Surrogate-model predictions for materials that may not exist (not simulated directly):

When the (001) SnLa₂Te₅ surface (Pnma, No. 62) is calculated with ML-r2SCAN+rVV10, the work function is 4.8 eV.
We ran ML-r²SCAN on the (110) Zr₂MgN₃ surface (I4/mmm, No. 139) and found that its work function is 2.2 eV.